Machine-learning estimates for known or invented materials

Formula; Symmetry; Case; Theory; Remark; Result
orthorhombic CaTiO₃(010)/cubic GaAs(110) heterointerface, coincidence cell 2; -; -; ML-r2SCAN+rVV10 with HSE06 band edges; -; valence offset (film less substrate) -3.02 eV
a-Se₄₅Te₃₄Sb₂₁; -; -; ML-r2SCAN+rVV10; a learned potential made the glass; density 5.35 g/cm³
Mn2AlGe2; P63/mmc; Mn and Ge on each other's sites, charge: 0; ML-r2SCAN meta-GGA; -; energy to exchange two nearby atoms 2.08 eV
HfZn; R-3m; (11-20) surface; ML-r2SCAN meta-GGA; -; surface energy 1.90 J/m²
(110) B2 Rh1 V2 surface; P4/mbm; -; ML-r2SCAN meta-GGA; -; surface energy 3.24 J/m²
Al7 Li1 N6 O2; Pmc2₁; -; ML-r2SCAN meta-GGA; -; hole mass 2.46 m_e
Bi3 O24 Ti4 V6; P1̄; -; ML-HSE06 hybrid DFT; -; estimated band gap 1.82 eV
a-GeO₂–Ta₂O₅ (69.3 mol% GeO₂, 30.7 mol% Ta₂O₅); -; -; ML-HSE06 hybrid DFT; a learned potential made the glass; estimated gap with tail states 4.84 eV